Every entry in this file is a machine-learned estimate of what the listed functional would return, not a calculated or measured result. Some random noise has been added.

Surrogate HSE06 predicts the pairing energy (isolated neutral defects minus neutral pair, positive if bound) for one Cl atom in place of a host O atom as a nearest neighbour of Sn occupying one Al site in α-Al2O3 to be 0.49 eV.
Q: What is the surrogate HSE06 defect-pair binding energy (all species neutral, positive for attraction) for Nb at an interstitial site and the Re_Hf substitutional defect side by side in HfO2 (Pca21)? A: 6.0 eV.
In surrogate HSE06, the neutral-state binding energy associated with the first-neighbour pair formed by the Sb_S substitutional defect and Sr on the Zn sublattice in zinc-blende ZnS is about 0.0 eV.
With the surrogate HSE06 functional, the pair stabilization energy (energy saved by combining two neutral defects into a neutral complex) for Ga2O3 (C2/m) containing Sb on the O sublattice and the Pd_i defect as nearest neighbours works out to 2.4 eV.
The surrogate HSE06 prediction for the neutral complex binding energy of the nearest-neighbour configuration of one Te atom in place of a host O atom and the As_O substitutional defect in Al2O3 (R-3c) is 2.3 eV.
Within the surrogate HSE06 approximation, the complex binding energy (sum of the two neutral formation energies minus that of the neutral pair) for a single Sb atom replacing Se paired with the F_Se substitutional defect at nearest-neighbour distance in monolayer MoSe2 takes the value 1.4 eV.
As for the first-neighbour pair formed by Sr occupying one Al site and C on the As sublattice in AlAs (F-43m), the pair binding energy (neutral charge states, negative if unbound) with surrogate HSE06 comes out at 0.6 eV.
With surrogate HSE06, the binding energy (separated minus paired, all defects neutral) for Se on the C sublattice immediately neighbouring an interstitial vanadium atom in SiC (F-43m) is -0.1 eV.
The pair stabilization energy (energy saved by combining two neutral defects into a neutral complex) that surrogate HSE06 assigns to the 1NN complex of a vacant S site with the Pd interstitial in bulk 2H-MoS2 is about 1.9 eV.
Evaluating the pair stabilization energy (energy saved by combining two neutral defects into a neutral complex) for bixbyite Y2O3 with a single Bi atom replacing O sitting right next to Zr occupying one Y site with surrogate HSE06 gives 2.6 eV.
The surrogate HSE06 data give the pair binding strength (energy by which the neutral pair lies below its separate neutral constituents) for the first-neighbour pair formed by the Cr-on-Al substitution and Cl at a site normally held by As in AlAs as 0.1 eV.
